Estimates for ideal, clean interfaces

According to surrogate r²SCAN+rVV10, fcc Rh(110)/orthorhombic YSi(001) has a work of separation of 4.2 J/m².
At the surrogate r²SCAN+rVV10 level, I-42m V3S(100) on Fm-3m TaC(100) shows a work of separation of 2.9 J/m².
According to surrogate r²SCAN+rVV10, cubic Ir(110)/cubic Fe(111) has a work of separation of 4.9 J/m².
According to surrogate r²SCAN+rVV10, Fd-3m C(100) on Fm-3m MnS(100) has a work of separation of 2.2 J/m².
At the surrogate r²SCAN+rVV10 level, tetragonal Ta2Si(112)/hexagonal CdSe(0001)B (remark: this method failed a lab check: work of separation) shows a work of separation of 1.8 J/m².
According to surrogate r²SCAN+rVV10, perovskite SrBiO3(10-1)/tetragonal AlInAs2(112) [zincblende (110)] has a work of separation of 2 J/m².
According to surrogate r²SCAN+rVV10, P63/mmc Li3As(10-10) on Pnma GdScO3(001) has a work of separation of 0.9 J/m².
At the surrogate r²SCAN+rVV10 level, cubic Pd3Sn(110)/ilmenite-type CaSnO3(01-12) (remark: this method failed a lab check: work of separation) shows a work of separation of 1.3 J/m².
At the surrogate r²SCAN+rVV10 level, hexagonal Sr(0001)/tetragonal MnPd(110) shows a work of separation of 2.1 J/m².
At the surrogate r²SCAN+rVV10 level, P4/mcc TaTe4(100) on P-3m1 Co2AlSi2(11-20) shows a work of separation of 1 J/m².
According to surrogate r²SCAN+rVV10, hexagonal TaSi2(0001)/rhombohedral SmSI(0001) (remark: this method failed a lab check: work of separation) has a work of separation of 0.8 J/m².
At the surrogate r²SCAN+rVV10 level, tetragonal W5Si3(110)/cubic Ca3SnO(110) (remark: this method failed a lab check: work of separation) shows a work of separation of 1.8 J/m².
According to surrogate r²SCAN+rVV10, tetragonal Pr2O2Te(103)/tetragonal AlInAs2(112) [zincblende (110)] has a work of separation of 0.8 J/m².
According to surrogate r²SCAN+rVV10, trigonal HfS2(0001)/cubic GeTe(111) has a work of separation of 0.3 J/m².
At the surrogate r²SCAN+rVV10 level, Cmcm CaPtO3(011) on P63/mmc GaS(0001) shows a work of separation of 0.4 J/m².
At the surrogate r²SCAN+rVV10 level, rhombohedral IrF3(10-11)/rock-salt CdO(100) shows a work of separation of 1.3 J/m².
According to surrogate r²SCAN+rVV10, tetragonal VNi3(112)/cubic LaPt2(111) has a work of separation of 3.5 J/m².
At the surrogate r²SCAN+rVV10 level, rock-salt LuN(100)/cubic NaBr(100) shows a work of separation of 0.4 J/m².
At the surrogate r²SCAN+rVV10 level, hcp Er(0001)/hexagonal Zn(10-10) shows a work of separation of 2.6 J/m².
At the surrogate r²SCAN+rVV10 level, CsCl-type LiTl(110)/β-CdUO4(010) (remark: this method failed a lab check: work of separation) shows a work of separation of 1.3 J/m².
According to surrogate r²SCAN+rVV10, P4/nmm ZrS(001) on F-43m BeS(100) (remark: this method failed a lab check: work of separation) has a work of separation of 0.9 J/m².
According to surrogate r²SCAN+rVV10, hexagonal ZrB2(11-20)/cubic Ge(111) (remark: this method failed a lab check: work of separation) has a work of separation of 2.7 J/m².
According to surrogate r²SCAN+rVV10, tetragonal Sn(100)/tetragonal LaCuOS(101) (remark: this method failed a lab check: work of separation) has a work of separation of 0.8 J/m².
According to surrogate r²SCAN+rVV10, Sb(0001) in contact with BeAl2O4(100) (remark: this method failed a lab check: a work of adhesion's change between two substrates) has a work of separation of 0.6 J/m².
According to surrogate r²SCAN+rVV10, cubic Nb3Ge(100)/cubic C(100) (remark: this method failed a lab check: work of separation) has a work of separation of 5.3 J/m².
At the surrogate r²SCAN+rVV10 level, P-3m1 Ge2As2Te5(0001) on Pnma YScO3(110) shows a work of separation of 0.4 J/m².
At the surrogate r²SCAN+rVV10 level, M'-GdTaO4(001)/cubic K2Se(110) shows a work of separation of 0.7 J/m².
According to surrogate r²SCAN+rVV10, hexagonal WC(10-10)/rhombohedral RbDyS2(10-11) (remark: this method failed a lab check: work of separation) has a work of separation of 0.8 J/m².
At the surrogate r²SCAN+rVV10 level, cubic YPd3(100)/orthorhombic LaOS(201) (remark: this method failed a lab check: work of separation) shows a work of separation of 2.2 J/m².
According to surrogate r²SCAN+rVV10, orthorhombic Ag3Sn(001)/hexagonal Zr(10-10) has a work of separation of 2.7 J/m².
At the surrogate r²SCAN+rVV10 level, rock-salt GdSb(100)/tetragonal CsAgO(110) (remark: this method failed a lab check: work of separation) shows a work of separation of 0.9 J/m².
According to surrogate r²SCAN+rVV10, monoclinic TiS3(10-1)/orthorhombic Ca3GeO(121) has a work of separation of 1.6 J/m².